AgSbTe₂(100) (I-42d, no. 122)
functional: ML-RPBE
adsorption energy of atomic oxygen at the GGA-RPBE level: 1.5 eV

BaRh₄Zn₆ (P-6m2, no. 187)
functional: ML-r²SCAN
free-carrier plasma frequency: 3.7 eV

Ge₃O₁₀Zr₂ (Pa-3, no. 205)
functional: ML-r²SCAN
formation energy per atom: -2.5 eV per atom

Ge channel with an amorphous Al₀.₇Si₀.₃O₀.₃₇N₀.₈₆ dielectric
functional: ML-r²SCAN with hybrid band edges
remark: a learned potential made the glass; this method failed a lab check
CBO (barrier for electrons): 2.3 eV

Hf₂N₂Se (P6₃/mmc, no. 194), carbon substitutional on nitrogen
functional: ML-HSE06
remark: further charges may be stable
transition level ε(0/-1) measured from the VBM: 0.2 eV

interface of β-Al₁.₅In₀.₂₅Ga₀.₂₅O₃ with β-AlInₓGa₁₋ₓO₃ (x = 0.5) grown on β-Al₀.₇₅Ga₁.₂₅O₃(010)
functional: an ML model of a dielectric-dependent hybrid+SOC
remark: this method failed a lab check
CBO (β-AlIn₀.₅Ga₀.₅O₃ relative to β-Al₁.₅In₀.₂₅Ga₀.₂₅O₃): -1.0 eV

ordered Cs₀.₅Rb₀.₅LuF₄(001) (P1, no. 1)
functional: ML-r²SCAN
valence band maximum below the vacuum level: 6.3 eV

MgZnTe2 (Pmn21), Nd on Mg's site
functional: ML-HSE06
remark: further charges may be stable; 4f levels left out
transition level ε(+1/0) measured from the VBM: 2.2 eV

Sb(0001) on BeAl2O4(100) (olivine structure)
functional: ML-r²SCAN+rVV10 with HSE06 band edges
n-type Schottky barrier height: 5.4 eV

Mo₅Si₃(110) [I4/mcm]/PbTiO₃(100) [P4mm] interface
functional: ML-r²SCAN+rVV10 with HSE06 band edges
remark: this method failed a lab check
n-type Schottky barrier height: 0.4 eV

Y4ZrAu5 (I4/m)
functional: ML-r²SCAN
electrical resistivity at 300 K: 49 micro-ohm cm

amorphous Ta60Ni25B15 oxide
functional: ML-r²SCAN with HSE06's shift
remark: a learned potential made the glass; this method failed a lab check
predicted Tauc band gap: 4.7 eV

AlO (P6₃/mmc, no. 194), neutral oxygen vacancy, O-rich conditions
functional: ML-r²SCAN+rVV10
defect formation enthalpy ΔHf: 6.3 eV

LaSeF(0001) [P6₃/mmc]/CaPdF₆(01-12) [R-3] interface
functional: ML-r²SCAN+rVV10 with HSE06 band edges
VBO (LaSeF relative to CaPdF₆): 3.4 eV

Ge₂LuNa₃O₇ (P6₃/m, no. 176)
functional: ML-r²SCAN
hole effective mass: 7 m0

CdZnF4 (P21/c), at 300 K
functional: ML-r²SCAN+U
lattice thermal conductivity κ_pure of isotopically pure material: 2.8 W m-1 K-1

InSe₆Sn₅ (C2/m, no. 12)
functional: ML-r²SCAN+rVV10
free-carrier plasma frequency: 2.8 eV

AgO₉Sc₆ (P2/m, no. 10)
functional: ML-HSE06
predicted band gap: 0.6 eV

BaMg₂N₂ (P-3m1, no. 164), lithium substitutional on magnesium
functional: ML-HSE06
remark: further charges may be stable
transition level ε(0/-1) measured from the VBM: 0.3 eV

amorphous Mg₀.₂₇P₀.₄₅Se₀.₂₈
functional: ML-r²SCAN+rVV10
remark: a learned potential made the glass
dens.: 3.3 g/cc

single-layer MoS₂ channel with an amorphous SiO₀.₈N₀.₈ dielectric
functional: ML-r²SCAN with hybrid band edges
remark: a learned potential made the glass; this method failed a lab check
CBO (barrier for electrons): 2.5 eV

AgAl₃Sn₄Sr₂ (P-4m2, no. 115)
functional: ML-r²SCAN
free-carrier plasma frequency: 4.9 eV

olivine-type Ca₂Se₄Si, iodine substitutional on selenium
functional: ML-HSE06
remark: further charges may be stable
transition level ε(0/-1) measured from the VBM: 2.7 eV

amorphous Si₀.₅₇Sr₀.₃₁Nb₀.₁₂O₁.₇₅
functional: ML-r²SCAN+rVV10
remark: a learned potential made the glass
dens.: 3.4 g/cc